Sr4ZrP4 in P-1 (at 300 K) was studied in ML-r2SCAN meta-GGA, where its κph with boundary scattering for 100 nm grains equals 1.54 W m-1 K-1.
Within ML-r2SCAN+SOC, ScAcTeO6 in No. 149 is found to have a valence-band spin-splitting coefficient α of 0.1678 eV Å.
NbTi5Sb2 in No. 115 was studied in ML-r2SCAN meta-GGA, where its r.m.s. Fermi speed equals 2.40 ×10⁵ m/s.
Within ML-r2SCAN meta-GGA, Pb3RaO4 in No. 190 is found to have a hole effective mass along [001] of 1.26 m_e.
Within ML-r2SCAN meta-GGA, Au2B2Se3S in No. 5 is found to have a hydrostatic charge coefficient dh (absolute value) of 1.93 pC/N.
SnHfGeO6 in No. 33 was studied in ML-r2SCAN meta-GGA, where its hole polaron binding energy equals 349 meV.
Within ML-r2SCAN meta-GGA, Co2SrCaAs2 in No. 164 is found to have a light transmittance τv of a 10 nm layer of 41.0 %.
MoNb2Te6 in No. 12 was studied in ML-r2SCAN+rVV10, where its largest principal value of ωp equals 1.91 eV.
Within ML-r2SCAN meta-GGA, Cr3Sc2O8 in No. 12 is found to have a saturation magnetization of 0.034 T.
Within ML-r2SCAN+rVV10, SrZn6Si3Au2S12O2 in No. 148 is found to have a first-order pressure coefficient of the electronic gap of 37 meV/GPa.
Within ML-r2SCAN shifted to the HSE06 gap, Au2Ca6N3Cl in No. 41 is found to have a limiting efficiency of a 0.5-micrometre-thick solar cell based on the direct absorption spectrum of 25.4 %.
Within ML-r2SCAN meta-GGA, Pt4La3Si4 in No. 71 is found to have a reflectance at 633 nm of 44.9 %.
Within ML-r2SCAN and r2SCAN+rVV10, InNaK2P2 in No. 72 is found to have an optical index n of 2.44.
Within ML-r2SCAN+U, NaNiAuF6 in P-31c is found to have an energy distance to the next-lowest conduction band with the same spin orientation of 0.00 eV.
Mg7(HTaSe4)4(TaSe4)2 in P-1 was studied in ML-r2SCAN meta-GGA, where its predicted volume deformation potential of the minimum direct band gap equals 1.34 eV.
Within ML-r2SCAN+rVV10, Cd5Te4Se in R3m (at 300 K) is found to have a four-phonon scattering as a percentage of all scattering of heat-carrying phonons of 33.4.